Estimates, from a fitted model

Columns: ML-estimated direct gap [electron volts]; ML-estimated formation enthalpy [eV/atom]; ML-estimated Debye temperature [K]; ML-estimated volume per atom [Å³ per atom]; ML-estimated bandgap [eV]
Tl2Sc2SeO3, 2.3 -2.34 249 17.48 1.85
Ge0.82Sn0.18S, 1.5 -0.38 254 21.8 1.47